BaMnF6 (barium manganese fluoride) (space group R-3m) / ML-r2SCAN shifted to the HSE06 gap / optical birefringence at 589 nm: 0.033